According to ML-r²SCAN+rVV10 with HSE06 band edges, cubic CoCr2O4 (111) covered by orthorhombic CdP2 (110) has a valence band offset ΔEv (positive if lower in CoCr2O4) of 1.0 eV. According to ML-r²SCAN+rVV10, silver tungsten oxide in Cmc21 (remark: without LO-TO splitting) has a highest-frequency Γ mode without LO–TO splitting of 907 1/cm. At the ML-r²SCAN on a learned potential's paths level, tin vacancy hopping in HfO12Sn4Ti3 in I4mm (ion charge: 2, path: the easiest) shows a migration barrier Em of 1.9 eV. According to ML-r²SCAN+rVV10, the (001) surface of GeK2Pd2 in I4/mmm has a vacuum work function of 1.8 eV.